Calculated results with some random noise added

At the approximate HSE06 level, a nearest-neighbor Si_{Zr}–Ga_{Zr} pair in baddeleyite (zirconium(IV) oxide) shows a pairing energy for neutral pair from neutral constituents (isolated defects minus complex) of 1.3 eV.
At the approximate HSE06 level, a nearest-neighbor Zn_{Al}–Mg_{Al} pair in α-aluminum(III) oxide shows a pairing energy for (Mg_{Al}–Zn_{Al})^{1-} formed from Mg_{Al}^{1-} + Zn_{Al}^{0} (isolated defects minus complex) of -0.09 eV.
At the approximate HSE06 level, a nearest-neighbor Sn_{Ga}–Fe_{Ga} pair in beta-gallium sesquioxide (C2/m, monoclinic) shows a pairing energy for neutral pair from neutral constituents (isolated defects minus complex) of 0.89 eV.
At the approximate HSE06 level, a nearest-neighbor H_{i}–H_{i} pair in cubic scandium sesquioxide shows a pairing energy for neutral pair from neutral constituents (isolated defects minus complex) of 3.37 eV.